N-terminated diamond(001) contacted by ScRh3 by ML-r2SCAN with HSE06 band edges (remark: this method failed a lab check) → electron barrier 3.33 eV